These calculated values have been blurred a little, so none is exact

approximate HSE06 run on bixbyite Sc2O3, substitutional Al on the Sc site and the H interstitial side by side (remark: Al_Sc–H_i(-1) is lower with its parts further apart) finished: binding energy with the Fermi level at the conduction band's bottom = -0.37 eV
approximate HSE06 run on α-Al2O3, C on O's site next to La on Al's site (remark: C_O–La_Al(+4) may not be converged; the host may rearrange around C_O–La_Al(+4); C_O(+4) may not be converged) finished: binding energy (positive if they attract) (C_O(+4) + La_Al(0) → C_O–La_Al(+4)) = 2.38 eV
approximate HSE06 run on wurtzite GaN in P63mc, Cd on the Ga sublattice in the first coordination shell of As on the N sublattice (remark: As_N–Cd_Ga can rearrange into a lower defect) finished: transition level for 0/-1 relative to the VBM = 2.13 eV
approximate HSE06 run on monoclinic ZrO2, Mg_Zr substitution finished: E_C − ε(0/-2) = 3.67 eV
approximate HSE06 run on monoclinic HfO2, substitutional S on the O sublattice next to a F atom at an interstitial site (remark: S_O–F_i can rearrange into a lower defect; the host may rearrange around F_i(0); F_i can rearrange into a lower defect) finished: E_B (neutral) = 1.59 eV
approximate r2SCAN run on In0.5Ga0.5As, with In and Ga in alternate (001) planes (the real alloy is mostly random), Br(i)(-1) finished: migration barrier (within the (0 0 1) plane) = 1.13 eV
approximate HSE06 run on orthorhombic Si2N2O, 1NN complex of a single O atom replacing N with O substituting for N (remark: the host may rearrange around O_N–O_N(0)) finished: binding energy with the Fermi level at mid-gap = -0.78 eV
approximate HSE06 run on tetragonal SrTiO3, fluorine on the oxygen site beside aluminum substituting for titanium (remark: sensitive to the host's soft mode; the perfect host can distort, which the reference lacks) finished: location of ε(+1/0) above the valence band edge = -0.01 eV
approximate HSE06 run on SiC, N substituting Si and migrating via a Si vacancy with charge -1, 3C, unpaired electrons: 2 finished: migration barrier (in all three dimensions) = 5.9 eV
approximate HSE06 run on 2H-AlN, complex of C on the N sublattice and Zr at a site normally held by Al at nearest-neighbour separation finished: neutral binding energy = 3.89 eV
approximate HSE06 run on diamond, Al_C-Si_C pair finished: binding energy (positive if they attract) (Al_C(-1) + Si_C(0) + 2 e⁻ → Al_C–Si_C(-3)) = -3.11 eV
approximate HSE06 run on bixbyite In2O3, 1NN complex of the C_O substitutional defect with W occupying one In site (remark: a level of C_O–W_In may be missing) finished: energy lowering upon pairing, C_O(+2) + W_In(+3) + 4 e⁻ → C_O–W_In(+1) = 2.65 eV
approximate HSE06 run on α-quartz SiO2 in P3221, Zr substituting for Si paired with an interstitial K atom at nearest-neighbour distance finished: binding energy (positive if they attract) (between neutral defects) = 1.14 eV
approximate HSE06 run on cubic Y2O3, single N atom replacing O with one H atom in an interstitial position as its nearest neighbour finished: defect-pair binding energy for N_O(+2) + H_i(+1) → N_O–H_i(+3) = -0.75 eV
approximate r2SCAN run on ZnTe in F-43m, vacancy-mediated P diffusion, zinc-blende, on Te's site, paired with a vacancy of Te, charge +1 finished: migration barrier (in all three dimensions) = 2.55 eV
approximate HSE06 run on wurtzite ZnO, F at a site normally held by O directly beside a single Ag atom replacing Zn finished: binding energy for all-neutral constituents = 2.24 eV
approximate HSE06 run on 2H-MoS2 in P63/mmc, C substituting for S adjacent to the O_S substitutional defect (remark: C_S–O_S(0) has its parts in two layers) finished: binding energy (positive if they attract) (C_S(0) + O_S(0) → C_S–O_S(0)) = 0.01 eV
approximate HSE06 run on h-BN in P63/mmc, nearest-neighbour configuration of the V_B defect and C substituting for N (remark: C_N–v_B(+2) can rearrange into a lower defect; C_N–v_B(+1) can rearrange into a lower defect; C_N–v_B can rearrange into a lower defect) finished: +2/+1 level, VBM-referenced = 2.18 eV
approximate HSE06 run on diamond cubic Si in Fd-3m, interstitial C next to interstitial H finished: binding energy (positive if they attract) (Fermi level at the valence band's top) = 1.97 eV
approximate r2SCAN run on GeO2 in P3121, interstitial Zr with charge +4, α-quartz finished: long-range migration barrier (along [0 0 1]) = 1.23 eV
approximate HSE06 run on crystalline InGaZnO4, with Ga and Zn ordered in rows, nearest-neighbor pair of a hydrogen interstitial and substitutional tin on the indium sublattice (remark: at or just beyond a band edge in HSE06) finished: ε(+2/0) above the valence band maximum = 3.66 eV
approximate HSE06 run on zircon, ZrSiO4, complex of substitutional fluorine on the oxygen sublattice and nitrogen in place of one oxygen atom (remark: F_O–N_O(+5) may not be converged; the host may rearrange around F_O–N_O(+5)) finished: transition level above valence band (+5/+2) = 0.87 eV
approximate r2SCAN run on Ir in Fm-3m, vacancy-mediated tantalum diffusion, fcc, on Ir's site, paired with a vacancy of Ir finished: migration barrier (in all three dimensions) = 2.91 eV
approximate HSE06 run on germanium, nearest-neighbor pair of the Ge vacancy and As at a Ge site finished: binding energy (positive if they attract) (Fermi level at the valence band's top) = 0.67 eV